4M-FSeY, sulfur replacing fluorine (S_F) / ML-r2SCAN with HSE06 band edges (remark: further charges may be stable) / transition level ε(0/-) measured from the VBM 0.89 eV
BaCaGaNbO₆ (space group F4̄3m) / ML-r2SCAN meta-GGA / r2SCAN-calculated ε_inf 4.59
rock-salt CdO(100)/cubic CdTe(110) heterojunction, coincidence cell 2 / ML-r2SCAN+rVV10 with HSE06 band edges / hole barrier from CdO into CdTe -1.04 eV
In₀.₆₂₅Al₀.₃₇₅As/AlAs₀.₅₆₂₅Sb₀.₄₃₇₅ interface, pseudomorphic on InP(001) / ML-HSE06+SOC (remark: this method failed a lab check) / hole barrier from In₀.₆₂₅Al₀.₃₇₅As into AlAs₀.₅₆₂₅Sb₀.₄₃₇₅ -0.11 eV
amorphous Hf₀.₈Lu₀.₁₇La₀.₀₃O₀.₇₆N₀.₇₆ / ML-r2SCAN+rVV10 (remark: a learned potential made the glass) / density 9.87 g/cm^3
AgBi2F11 (space group Ibam) / ML-r2SCAN meta-GGA / modulus of rigidity (G) 14.8 GPa
Mg3InN3 (space group R-3m) / ML-HSE06 hybrid DFT / predicted energy gap 1.59 eV
amorphous Sb32Ge14Se54 / ML-r2SCAN with HSE06's shift (remark: a learned potential made the glass; this method failed a lab check) / predicted Tauc gap 1.08 eV
B₂DyInO₆(010) (space group P1̄) / ML-r2SCAN meta-GGA (remark: 4f levels left out) / ionization potential 6.95 eV
hexagonal Ta₃AlC₂(0001)/monoclinic HgCdO₂(100) interface / ML-r2SCAN+rVV10 (remark: this method failed a lab check) / work of separation W_sep 4.54 J/m^2
InSeTe₂ (space group P2₁/m), neutral vacant selenium site (Va_Se), selenium chemical potential at its upper limit / ML-r2SCAN meta-GGA / ΔEf 1.37 eV
B₂Co₂Zr (space group I4/mmm) / ML-HSE06 hybrid DFT / predicted energy gap 0.00 eV
I₆Na₂Tc (space group P2₁/c) / ML-r2SCAN+rVV10 / conduction-band effective mass 3.1 m0
CuPd(110) on ZrO2-ended BaZrO3(001) (cubic perovskite structure) / ML-r2SCAN+rVV10 (remark: this method failed a lab check) / work of separation W_sep 1.33 J/m^2
Au₃Ba₈N (space group Ima2) / ML-r2SCAN, quasi-harmonic to first order / mean linear thermal expansion coefficient at room temperature from r2SCAN 17.3 ppm/°C
Fd-3m ZnAl2O4(110) on P63/mmc MnSb(10-10) / ML-r2SCAN+rVV10 (remark: this method failed a lab check) / work of separation W_sep 1.07 J/m^2
Au₂Cu₁₈Sc₃Sr₃ (space group P4/mmm) / ML-r2SCAN meta-GGA / bulk modulus B0 87 GPa
1L HfS₂ supported on PdBi₂ / ML-r2SCAN+rVV10 / unrelaxed interfacial cleavage energy 0.41 J/m^2
amorphous Al40Si35La19Ge6 oxide / ML-r2SCAN+rVV10 (remark: a learned potential made the glass) / formation energy -3.15 eV per atom
Si₀.₀₉₃₇₅Ge₀.₉₀₆₂₅/Si₀.₃₄₃₇₅Ge₀.₆₅₆₂₅ interface, pseudomorphic on Si₀.₂₅Ge₀.₇₅(001) / ML-HSE06+SOC (remark: this method failed a lab check) / electron barrier from Si₀.₀₉₃₇₅Ge₀.₉₀₆₂₅ into Si₀.₃₄₃₇₅Ge₀.₆₅₆₂₅ -0.15 eV
La₂S₃Sc₂Te₃ (space group Pnma) / ML-r2SCAN+rVV10 / bulk modulus B0 66 GPa
Ba₄SSe₃Tb₂Te₃ (space group P1̄) / ML-HSE06 hybrid DFT / high-frequency dielectric constant ε∞ 5.72
P4O7S (space group P-1), (11-1) surface / ML-r2SCAN meta-GGA / ionization potential 7.09 eV
SSeTl(001) (space group C2) / ML-r2SCAN+rVV10 / ionization potential 4.58 eV